Estimates for ideal, clean interfaces

When the PtSn (10-11)/NiGe (101) interface is calculated with surrogate r2SCAN+rVV10, the ideal work of separation (W_sep) is 2.52 J m⁻².

We ran surrogate r2SCAN+rVV10 on the Hf (0001)/ErAs (100) interface and found that its ideal work of separation (W_sep) is 2.45 J m⁻².

We ran surrogate r2SCAN+rVV10 on In (101) deposited on Na2O (110) (remark: this method failed a lab check: a work of adhesion's change between two substrates) and found that its separation work is 1 J m⁻².

When Ir (111) deposited on W2B (101) is calculated with surrogate r2SCAN+rVV10 (remark: this method has passed no lab check, and failed one on pairs that react), the separation work is 5.57 J m⁻².

When the BeTe (110)/trigonal GeO2 (10-10) interface is calculated with surrogate r2SCAN+rVV10, the ideal work of separation (W_sep) is 1.88 J m⁻².

We ran surrogate r2SCAN+rVV10 on Pnma Nb2C(100) on R-3m Y2C(0001) and found that its ideal work of separation (W_sep) is 2.31 J m⁻².

We ran surrogate r2SCAN+rVV10 on the Zn2V2O7 (110)/Sm2O2S (0001) interface and found that its ideal work of separation (W_sep) is 1.24 J m⁻².

When the Sr2TiO4 (001)/Sr2Ta2O7 (010) interface is calculated with surrogate r2SCAN+rVV10, the ideal work of separation (W_sep) is 1.18 J m⁻².

We ran surrogate r2SCAN+rVV10 on the MoGe2 (001)/AlGaN2 (010) [wurtzite (10-10)] interface (remark: this method failed a lab check: work of separation) and found that its ideal work of separation (W_sep) is 2.11 J m⁻².

When the LaTaO4 (100)/SrMoO4 (001) interface is calculated with surrogate r2SCAN+rVV10, the ideal work of separation (W_sep) is 0.79 J m⁻².

When the PdAs2 (111)/SrSn2As2 (0001) interface is calculated with surrogate r2SCAN+rVV10, the ideal work of separation (W_sep) is 1.12 J m⁻².

We ran surrogate r2SCAN+rVV10 on Ni (111) deposited on Si-terminated CoSi (111) (remark: this method has passed no lab check, and failed one on pairs that react) and found that its separation work is 4.24 J m⁻².

We ran surrogate r2SCAN+rVV10 on the NbP (103)/PtSe2 (0001) interface and found that its ideal work of separation (W_sep) is 0.59 J m⁻².

When the HfB2 (11-20)/Ba2NF (0001) interface is calculated with surrogate r2SCAN+rVV10 (remark: this method failed a lab check: work of separation), the ideal work of separation (W_sep) is 1.31 J m⁻².

When the Pd (110)/Ca (110) interface is calculated with surrogate r2SCAN+rVV10, the ideal work of separation (W_sep) is 3.73 J m⁻².

When Co(0001) on PbWO4(001) (scheelite structure) is calculated with surrogate r2SCAN+rVV10 (remark: this method failed a lab check: a work of adhesion's change between two substrates), the separation work is 0.88 J m⁻².

When the Ta2C (0001)/Ac (111) interface is calculated with surrogate r2SCAN+rVV10, the ideal work of separation (W_sep) is 2.93 J m⁻².

We ran surrogate r2SCAN+rVV10 on the ZrN (100)/Ag (110) interface and found that its ideal work of separation (W_sep) is 1.62 J m⁻².

We ran surrogate r2SCAN+rVV10 on the YPd3 (110)/tetragonal BaTiO3 (210) interface (remark: this method failed a lab check: work of separation) and found that its ideal work of separation (W_sep) is 1.78 J m⁻².

When the TaIrTe4 (001)/Cr5B3 (112) interface is calculated with surrogate r2SCAN+rVV10, the ideal work of separation (W_sep) is 2.03 J m⁻².

We ran surrogate r2SCAN+rVV10 on Hf(0001) on YSi(111) (CrB structure) (remark: this method has passed no lab check, and failed one on pairs that react) and found that its separation work is 2.76 J m⁻².

We ran surrogate r2SCAN+rVV10 on the MgI2 (0001)/SrCeN2 (10-14) interface and found that its ideal work of separation (W_sep) is 0.42 J m⁻².

We ran surrogate r2SCAN+rVV10 on the NiSi (111)/VN (100) interface and found that its ideal work of separation (W_sep) is 2.19 J m⁻².

We ran surrogate r2SCAN+rVV10 on Pm-3n Nb3Pt(100) on Cmcm BaPd(010) and found that its ideal work of separation (W_sep) is 1.97 J m⁻².

When Fm-3m Ag(100) on Pnma YCuS2(100) is calculated with surrogate r2SCAN+rVV10 (remark: this method failed a lab check: work of separation), the ideal work of separation (W_sep) is 0.88 J m⁻².

When the PtS (101)/TlF3 (010) interface is calculated with surrogate r2SCAN+rVV10, the ideal work of separation (W_sep) is 0.85 J m⁻².

We ran surrogate r2SCAN+rVV10 on K (110) deposited on Al-terminated Ti2AlC (0001) (remark: this method has passed no lab check, and failed one on pairs that react) and found that its separation work is 0.73 J m⁻².

When the In (001)/Ta2Si (101) interface is calculated with surrogate r2SCAN+rVV10, the ideal work of separation (W_sep) is 2.39 J m⁻².

We ran surrogate r2SCAN+rVV10 on P6322 BaAl2O4(0001) on F-43m TaRuSb(110) and found that its ideal work of separation (W_sep) is 1.56 J m⁻².

We ran surrogate r2SCAN+rVV10 on the Ba2CaWO6 (110)/ZnGa2Te4 (001) interface and found that its ideal work of separation (W_sep) is 1.14 J m⁻².

When the Ag (110)/BaMoO3 (110) interface is calculated with surrogate r2SCAN+rVV10, the ideal work of separation (W_sep) is 1.02 J m⁻².

We ran surrogate r2SCAN+rVV10 on Im-3m Nb(110) on C2/m NbTe2(20-1) and found that its ideal work of separation (W_sep) is 2.03 J m⁻².